A fitted model's guesses (not calculations):

At the ML-r2SCAN level, trigonal Rh6Ga5Ge [P-3m1, No. 164] shows a shear modulus of elasticity of 52 GPa.
According to ML-r2SCAN, La2CeZn6Ga2Cu6 [P4mm] has a shear modulus of elasticity of 31.8 GPa.
At the ML-PBEsol level, orthorhombic HfNbNi [Pnma, No. 62] shows a shear modulus of elasticity of 51 GPa.
At the ML-r2SCAN+U+rVV10 level, NH4Cr(HAsO3)2 [Cmc21] shows a shear modulus of elasticity of 21.0 GPa.
According to ML-r2SCAN, triclinic CaMnF6 [P-1, No. 2] has a shear modulus of elasticity of 15.5 GPa.
At the ML-r2SCAN level, orthorhombic Ca8Si11 [Imm2, No. 44] shows a shear modulus of elasticity of 40.6 GPa.
According to ML-r2SCAN, hexagonal TiZnCo3Ge2 [P63mc, No. 186] has a shear modulus of elasticity of 75 GPa.
At the ML-r2SCAN level, tetragonal HfZrPd2Cu2In2 [P-4m2, No. 115] shows a shear modulus of elasticity of 43.4 GPa.
According to ML-r2SCAN+rVV10, hexagonal NaPdAs [P63/mmc, No. 194] has a shear modulus of elasticity of 19.2 GPa.
At the ML-r2SCAN level, tetragonal La2YSc2Ti2SiAg [P4/nmm, No. 129] shows a shear modulus of elasticity of 32.2 GPa.
At the ML-r2SCAN level, orthorhombic YNiSi2 [Cmcm, No. 63] shows a shear modulus of elasticity of 72 GPa.
According to ML-r2SCAN+rVV10, Sr3MgHfN4 [Pnna] has a shear modulus of elasticity of 41.8 GPa.
According to ML-r2SCAN+rVV10, tetragonal K6Na4Be2Si5Hg3Te20 [I-42m, No. 121] has a shear modulus of elasticity of 11.0 GPa.
At the ML-r2SCAN+rVV10 level, tetragonal BaCa2Pt2 [I4/mmm, No. 139] shows a shear modulus of elasticity of 20.3 GPa.
At the ML-r2SCAN+U level, monoclinic Cu2Ta4O11 [C2/c, No. 15] shows a shear modulus of elasticity of 53 GPa.
According to ML-r2SCAN, orthorhombic TaNb6Ge [Amm2, No. 38] has a shear modulus of elasticity of 53 GPa.
According to ML-r2SCAN+rVV10, monoclinic La3Y3Ag2Te10 [C2/m, No. 12] has a shear modulus of elasticity of 18.3 GPa.
At the ML-r2SCAN+rVV10 level, orthorhombic Rb2LiI3 [Pnma, No. 62] shows a shear modulus of elasticity of 6.5 GPa.
At the ML-r2SCAN level, rhombohedral Ti5MoB4C2N2 [R-3m, No. 166] shows a shear modulus of elasticity of 225 GPa.
At the ML-r2SCAN+rVV10 level, orthorhombic Ga3H7C9O5 [Pnma, No. 62] shows a shear modulus of elasticity of 12.3 GPa.
According to ML-r2SCAN, Sc6Bi5Te [P-62m] has a shear modulus of elasticity of 37.8 GPa.
At the ML-r2SCAN+rVV10 level, orthorhombic Cd2NTeF5 [P212121, No. 19] shows a shear modulus of elasticity of 16.2 GPa.
According to ML-r2SCAN, monoclinic Mg8In2Sn [C2/m, No. 12] has a shear modulus of elasticity of 17.6 GPa.
According to ML-r2SCAN, orthorhombic CaSnBi2 [Cmm2, No. 35] has a shear modulus of elasticity of 16.2 GPa.
According to ML-r2SCAN, hexagonal CsPdH3 [P63/mmc, No. 194] has a shear modulus of elasticity of 8.6 GPa.
According to ML-r2SCAN, tetragonal La2RuP [P4/mmm, No. 123] has a shear modulus of elasticity of 30.6 GPa.
According to ML-r2SCAN, orthorhombic Hf7Sb5 [Ccce, No. 68] has a shear modulus of elasticity of 45.2 GPa.
According to ML-r2SCAN+rVV10, MnV2BrF10 [R3m] has a shear modulus of elasticity of 16.9 GPa.
According to ML-r2SCAN, La2ScAs3 [I4/mmm] has a shear modulus of elasticity of 44.4 GPa.
At the ML-r2SCAN level, Ta2NbB6 [P6/mmm] shows a shear modulus of elasticity of 213 GPa.
According to ML-r2SCAN+U, orthorhombic Fe2AuCrO6 [C222, No. 21] has a shear modulus of elasticity of 53 GPa.
According to ML-r2SCAN, Ca2IrIn8 [P4/mmm] has a shear modulus of elasticity of 32.5 GPa.